Estimates for ideal, clean interfaces

We ran ML-predicted r2SCAN+rVV10 on Fm-3m NdSe(100) on Cmcm FeAl6(001) and found that its work of separation is 1.5 J/m².

We ran ML-predicted r2SCAN+rVV10 on Ti3InN (110) deposited on CoSi2 (110) and found that its work of separation is 4.1 J/m².

We ran ML-predicted r2SCAN+rVV10 on NiSi (001) deposited on RbPrSe2 (10-11) (remark: this method failed a lab check: work of separation) and found that its work of separation is 0.8 J/m².

When Y4C5 (010) deposited on TaB (010) is calculated with ML-predicted r2SCAN+rVV10, the work of separation is 4.2 J/m².